Machine-learning estimates, not calculations

We ran surrogate r²SCAN+rVV10 on the Ni(001)–KCl(110) (rock salt type) interface (remark: this method failed a lab check: a work of adhesion's change between two substrates) and found that its work of separation is 0.62 J/m².